Rough figures, taken from calculations and perturbed at random

Formula; Case; Functional; Migration enthalpy (along [1 0 1]) [eV]
monoclinic HfO2; +4 state of Ti_int; approximate HSE06; 2.13